C$_{14}$H$_8$AuGeN$_7$ (space group C2/m, #12)
functional: ML-r2SCAN+rVV10
density: 2.34 g/cm3

Zr4FeCo3Ni8 (space group P63/m)
functional: ML-r2SCAN
spin polarization ratio at the Fermi level: -44 %

Pd$_3$Rh$_4$Al (space group Im-3m, #229)
functional: ML-r2SCAN
Young's modulus (Y): 209 GPa

Lu$_4$Bi$_2$AsS (space group Imma, #74)
functional: ML-r2SCAN+rVV10
reflectance (λ = 550 nm): 36.7 %

Ni$_3$Ru$_2$Au$_{15}$ (space group Cmce, #64)
functional: ML-r2SCAN
mean atomic volume: 16.1 Å^3/atom

NaSbF$_6$ (space group Ia-3, #206)
functional: ML-r2SCAN + spin-orbit coupling
r2SCAN-calculated gap including spin-orbit effects: 6.22 eV

SrCa3SiTe2 (space group C2)
functional: ML-r2SCAN
pressure coefficient of the band gap dE_g/dP: -49 meV/GPa

La2CeCu4Si5Rh (space group No. 10)
functional: ML-r2SCAN
Debye temperature: 395 K

LiAc$_4$PtO$_8$ (space group Cmmm, #65)
functional: ML-r2SCAN and HSE06
wavenumber of the highest-lying longitudinal polar phonon: 651 cm⁻¹

Al$_2$ZnIn$_2$Ga$_3$IrPt$_3$ (space group Amm2, #38)
functional: ML-r2SCAN
reflectance (λ = 550 nm): 54.5 %

HfPdGa$_2$ (space group Cmcm, #63)
functional: ML-r2SCAN
ratio of absorption cross-section to particle volume for a small sphere suspended in water at wavelengths of 700 to 1350 nm: 4.67 μm²/μm³

CaSr$_2$As$_2$ (space group P1, #1)
functional: ML-r2SCAN+rVV10
elastic modulus c$_{12}$: 25 GPa

Sn$_2$MgSe$_3$ (space group Pnma, #62)
functional: ML-HSE06
estimated minimum direct band gap: 1.40 eV

Ga$_2$SiO (space group I-42d, #122), boron on the silicon site (B$_{Si}$)
functional: ML-r2SCAN with HSE06 band edges
remark: further charges may be stable
(0/-) thermodynamic transition level below the conduction band edge: 0.94 eV

V$_4$MoNi$_3$ (space group I4/mmm, #139)
functional: ML-r2SCAN
λ × ρ$_0$: 13.6 ×10⁻¹⁶ Ω m²

C$_{14}$H$_{18}$I$_2$B$_2$Pd (space group P-1, #2)
functional: ML-r2SCAN+rVV10
universal anisotropy: 3.3